Estimates, from a fitted model

# ML-estimated atomic volume [Å³ per atom]; ML-estimated formation enthalpy [eV/atom]; ML-estimated Young's modulus E [GPa]
Ca2HfF8(H2O)6 9.44 -2.2 44
NaFeAsHO5 11.18 -1.6 100
Fe3Ga4LaO12 10.67 -2.2 200
SmGe2Rh 19.10 -0.9 110
Au0.9CuSc0.1 14.55 -0.15 120
HfAu 19.07 -0.59 190
CoSi6H13Br5Cl2O4 17.99 -0.8 14
Ni0.03Mg2.97Nb6O11 11.79 -2.7 230
MoS1.94O0.06 17.67 -1.0 100
Ba2SrC6S6N6 20.4 -0.54 28
Na2.8Li0.2VS2O2 18.66 -1.7 34
CuH8C2S2O6 9.91 -0.8 32
BaCoMgF7 13.07 -3.3 74
Cs2NaGaAs2 31.7 -0.63 32
RbFeH2S2O9 12.47 -1.6 56
Ce3Hf2Bi5Sb2 28.5 -0.8 80